# Predictions of a model fitted to DFT for real and hypothetical materials (not first-principles results)

ML-r²SCAN run on (132)-oriented Cd₄Te₅Zn surface in No. 82 finished: surface energy = 0.3 J m-2
ML-r²SCAN run on (101)-oriented BaGe₂N₂Sr₂ surface in No. 11 finished: surface energy = 0.7 J m-2
ML-r²SCAN run on (100)-oriented AuPtZn surface in No. 216 finished: surface energy = 1.3 J m-2
ML-r2SCAN+rVV10 run on (011̄4)-oriented AuGeTe surface in No. 156 finished: surface energy = 0.5 J m-2